Ba12SrSm2In15Sn3 (P4/nmm) by ML-r²SCAN → lowest bare plasma energy over all polarisations 0.92 eV
Ti3PtZn2 (R-3m, No. 166) by ML-r²SCAN → Fermi velocity v_F (rms) 2.65 ×10⁵ m/s
strontium orthotitanate (001)/antimony (0001) interface by ML-r2SCAN+rVV10 → interfacial distance 3.28 Å
MgSeO4 (I-4) by ML-r²SCAN → phonon free energy F_ph(600 K) -46 meV atom⁻¹
Pt4Pd3Rh (I4/mmm, No. 139) by ML-r²SCAN → imaginary part of the interband dielectric function at 3 eV 11.5
Li6Ho(BO3)3 (P2_1/c, No. 14), interstitial H, in the growth environment that most promotes this defect by ML-r2SCAN with HSE06 band edges (remark: further charges may be stable) → formation energy (charge +1, Fermi level at VBM) -1.59 eV
MgTi3Mn3Be5 (P3m1, No. 156) by ML-r²SCAN → energy change from FM to the most stable non-FM ordering -17 meV per magnetic atom
RbSrLiSnS4 (P3, No. 143) by ML-r2SCAN+rVV10 → hole effective mass in the ab plane 2.71 mₑ
KRa3VO6 (R-3c, No. 167) by ML-r²SCAN → mean atomic volume 17.6 Å³/atom
apatite-type Ba5(AsO4)3F by ML-r²SCAN → phonon free energy F_ph(50 K) 58.3 meV atom⁻¹
Sc5La4Ag (P4/mmm, No. 123) by ML-r²SCAN → C33 63 GPa
Gd4Bi2O9 (I4/m, No. 87) by ML-HSE → electronic polarizability 32.2 Å³ per formula unit
AgAlTeO(11-1) surface (Cc, No. 9), from the bulk band edges by ML-HSE → conduction band minimum below the vacuum level 3.68 eV
AsNbS2 (P-6m2) by ML-r²SCAN → C33 109 GPa
Pnma SnSe(100) on F-43m CdTe(100) by ML-r2SCAN+rVV10 → interface dipole potential -0.39 eV
Nb14RuIr (Cmmm) by ML-r²SCAN → CIELAB lightness L* 83.5
C20H24P2O14Tl2 (Cmm2) by ML-r2SCAN+rVV10 → C33 29 GPa
spodiosite-type Ca2CrO4Cl by ML-r2SCAN+U shifted to the HSE06 gap → refractive index n (λ → ∞) 1.87
Co3IrAu4 (P4mm, No. 99) by ML-r²SCAN → magnetic moment 0.708 μB per atom
Ti6NiZn2 (P-62m, No. 189) by ML-r²SCAN → imaginary part of the interband dielectric function at 1.25 eV 32.2
LiPd6Pt (Cmmm, No. 65) by ML-r²SCAN → CIELAB lightness L* 86.5
WF4 (P2_12_12_1, No. 19) by ML-r2SCAN+rVV10 → incompressibility K 31 GPa
CaH2P2O7 (C2/c, No. 15), P vacancy, in the growth environment that most promotes this defect by ML-r2SCAN with HSE06 band edges (remark: further charges may be stable) → formation energy (charge 0, Fermi level at VBM) 6.03 eV
Y6Zr9Bi2N11 (P-1, No. 2) by ML-r²SCAN → longitudinal wave speed c_L 5.71 km/s
Pm-3m ScAl3(111) on Pbcn CaB2O4(001) by ML-r2SCAN+rVV10 → shortest nearest-neighbour distance across the interface 2.00 Å
BaHg6 (Pnma) by ML-r²SCAN → ρλ along the worst axis 33.8 ×10⁻¹⁶ Ω m²
Ni2GeAs (P4/mmm, No. 123) by ML-r²SCAN → reflectivity for light of wavelength 650 nm 66.0 %
Li2PbCdBr6 (R3, No. 146) by ML-r2SCAN+rVV10 → predicted E_g^dir (with SOC) 3.23 eV
Ti-terminated Ti2AlC (0001)/nickel (111) interface by ML-r2SCAN+rVV10 (remark: this method failed a lab check) → wetting angle 1 deg
Hf2S2N (P-3m1, No. 164) by ML-r²SCAN → cohesive energy per atom 6.45 eV atom⁻¹
Zr3Co2Ge4 (C2/m, No. 12) by ML-r²SCAN → reflectivity for light of wavelength 650 nm 51.2 %
WCu2Zn (Fm-3m, No. 225) by ML-r²SCAN → reflectivity for light of wavelength 550 nm 53.6 %